Estimated by a model fitted to DFT

## 3C-SiC, migration of the N_Si–Vac_Si pair, neutral charge state
ML-DFT (r2SCAN) results
migration barrier: 6.23 eV

## rutile TiO2, arsenic interstitial migration, 1- charge state
ML-estimated DFT (r2SCAN) results
migration barrier: 0.96 eV